{"formula": "nickel(II) arsenate", "sg": "P-1, #2", "xc": "ML-r2SCAN+U", "estimated band gap [eV]": 3.0}
{"formula": "Be2P2SiTe", "sg": "I-4m2, #119", "xc": "ML-r2SCAN+rVV10", "estimated band gap [eV]": 1.0}
{"formula": "Ga2Ge5In2Sn5", "sg": "P4/mmm, #123", "xc": "ML-DFT (r2SCAN)", "estimated band gap [eV]": 0.0}
{"formula": "BaO5Sc3", "sg": "Cmcm, #63", "xc": "ML-DFT (r2SCAN)", "estimated band gap [eV]": 0.0}
{"formula": "Cl4Na2Ni", "sg": "Cmmm, #65", "xc": "ML-r2SCAN+U", "estimated band gap [eV]": 3.5}
{"formula": "KY9In3Ru6Au2", "sg": "P4/mmm", "xc": "ML-DFT (r2SCAN)", "estimated band gap [eV]": 0.0}
{"formula": "Sc4Ru3Au", "sg": "P4/mmm", "xc": "ML-DFT (r2SCAN)", "estimated band gap [eV]": 0.0}
{"formula": "NiRu4Al5", "sg": "P4/m", "xc": "ML-DFT (r2SCAN)", "estimated band gap [eV]": 0.0}
{"formula": "PdSi64", "sg": "P-43m, #215", "xc": "ML-DFT (r2SCAN)", "estimated band gap [eV]": 0.4}
{"formula": "Ga5Ru4P", "sg": "P4/mmm", "xc": "ML-DFT (r2SCAN)", "estimated band gap [eV]": 0.0}
{"formula": "Cu2P3Sc2", "sg": "C2/m, #12", "xc": "ML-DFT (r2SCAN)", "estimated band gap [eV]": 0.0}
{"formula": "AlCrMn2", "sg": "P4/mmm, #123", "xc": "ML-DFT (r2SCAN)", "estimated band gap [eV]": 0.0}
{"formula": "CdSbSr", "sg": "C2/m, #12", "xc": "ML-r2SCAN+rVV10", "estimated band gap [eV]": 0.5}
{"formula": "SiSn4", "sg": "P6/mmm", "xc": "ML-DFT (PBEsol)", "estimated band gap [eV]": 0.0}
{"formula": "Al3B2CCoTa2", "sg": "Cmcm, #63", "xc": "ML-DFT (r2SCAN)", "estimated band gap [eV]": 0.0}
{"formula": "Sr4VOs2O12", "sg": "R-3m", "xc": "ML-r2SCAN+U", "estimated band gap [eV]": 0.0}